Surrogate-model predictions

## Au(001)/orthorhombic perovskite-type CaSnO3(001)
surrogate r2SCAN+rVV10 results
remark: this method failed a lab check: a work of adhesion's change between two substrates
reversible work per unit area to separate the interface into two free surfaces: 1.1 J m-2

## I41/amd TiO2(101) on Pm-3m Na3OCl(110)
surrogate r2SCAN+rVV10 results
work per unit area to separate the interface into two free surfaces: 1 J m-2

## Pm-3m ThRh3(111) on Pm-3m ZrIr3(110)
surrogate r2SCAN+rVV10 results
work per unit area to separate the interface into two free surfaces: 4.3 J m-2

## P63/mmc Co(10-11) on Fm-3m KCl(100)
surrogate r2SCAN+rVV10 results
remark: this method failed a lab check: work of separation
work per unit area to separate the interface into two free surfaces: 0.6 J m-2

## I4/mmm Pa(101) on P212121 BaGeO3(001)
surrogate r2SCAN+rVV10 results
remark: this method failed a lab check: work of separation
work per unit area to separate the interface into two free surfaces: 1.4 J m-2

## C2/m CuAl(001) on a R-3m PtTe(0001) substrate
surrogate r2SCAN+rVV10 results
work per unit area to separate the interface into two free surfaces: 1.3 J m-2

## Fm-3m Al(100) on a P6_3/mmc Ru2B3(10-12) substrate
surrogate r2SCAN+rVV10 results
work per unit area to separate the interface into two free surfaces: 3.8 J m-2

## I4_1md NbP(001) on an Ibam Ba2ZnAs2(010) substrate
surrogate r2SCAN+rVV10 results
remark: this method failed a lab check: work of separation
work per unit area to separate the interface into two free surfaces: 1.6 J m-2

## Pm-3m SrHg(100) on a Pm-3m VRh3(100) substrate
surrogate r2SCAN+rVV10 results
work per unit area to separate the interface into two free surfaces: 3 J m-2

## R3m NiS(02-21) on P63/mmc Be(0001)
surrogate r2SCAN+rVV10 results
work per unit area to separate the interface into two free surfaces: 2 J m-2

## P6_3/mmc Mg(0001) on a Fm-3m LaN(100) substrate
surrogate r2SCAN+rVV10 results
remark: this method failed a lab check: work of separation
work per unit area to separate the interface into two free surfaces: 0.8 J m-2

## P6_3/mmc Er(10-10) on a P4/nmm SrHCl(001) substrate
surrogate r2SCAN+rVV10 results
remark: this method failed a lab check: work of separation
work per unit area to separate the interface into two free surfaces: 0.5 J m-2

## P6_3/mmc Os(10-10) on a Pm-3m Ti3AlC(100) substrate
surrogate r2SCAN+rVV10 results
work per unit area to separate the interface into two free surfaces: 5.2 J m-2

## Fm-3m Co2MnGe(100) on a P4/nmm LaOBr(001) substrate
surrogate r2SCAN+rVV10 results
remark: this method failed a lab check: work of separation
work per unit area to separate the interface into two free surfaces: 0.8 J m-2

## Pm-3m ZrIr3(110) on F-43m VFeSb(110)
surrogate r2SCAN+rVV10 results
remark: this method failed a lab check: work of separation
work per unit area to separate the interface into two free surfaces: 4.7 J m-2

## Im-3m Li(100) on a P6_3/mmc Co(0001) substrate
surrogate r2SCAN+rVV10 results
work per unit area to separate the interface into two free surfaces: 2.2 J m-2